Estimates for ideal, clean interfaces

compound	functional	remark	work of separation [J/m²]
P6_3/mmc RhTe(10-11)/Pmmn Ag3Sn(100) interface	ML-estimated r2SCAN+rVV10	-	1.74
Fd-3m LaNi2(110) on Im-3m Fe(110)	ML-estimated r2SCAN+rVV10	-	3.37
Pnna SnWO4(010)/R-3 ZnPdF6(01-12) interface	ML-estimated r2SCAN+rVV10	-	1.97
P63/mmc Tc(10-11) on Pm-3m LuPd(111)	ML-estimated r2SCAN+rVV10	-	3.5
Au(001) on WC-ended W2C(110) (ζ-Fe2N structure)	ML-estimated r2SCAN+rVV10	this method has passed no lab check, and failed one on pairs that react	3.06
Cmcm ZrSi2(001) on R-3m Bi3Se4(0001)	ML-estimated r2SCAN+rVV10	-	1.12
Cmcm Nb2B3(010)/C2/c Y2GeO5(10-1) interface	ML-estimated r2SCAN+rVV10	this method failed a lab check: work of separation	2.26
Cmcm YGe(001) on Cmcm YSi(010)	ML-estimated r2SCAN+rVV10	-	1.77
I4/mmm TiGa3(001) on P-3m1 AgScSe2(10-12)	ML-estimated r2SCAN+rVV10	this method failed a lab check: work of separation	1.67
P-4m2 AlInAs2(100) [zincblende (110)]/P-43n Ag3PO4(110) interface	ML-estimated r2SCAN+rVV10	-	1.72
R3m MoS2(0001)/Fd-3m Ge(111) interface	ML-estimated r2SCAN+rVV10	-	0.45
Pm-3m CoGa(110)/R-3m Ba2PCl(01-12) interface	ML-estimated r2SCAN+rVV10	this method failed a lab check: work of separation	0.63
Pa-3 MgTe2(110)/Pca2_1 HfO2(110) interface	ML-estimated r2SCAN+rVV10	-	1.17
Fm-3m Co2MnGa(100)/Pnma TiB(210) interface	ML-estimated r2SCAN+rVV10	-	4.65
Fm-3m TiN(100)/Fm-3m NbC(100) interface	ML-estimated r2SCAN+rVV10	-	1.27
P6_3/mmc Zn(0001)/I4/mcm Ir3Si(001) interface	ML-estimated r2SCAN+rVV10	-	3.81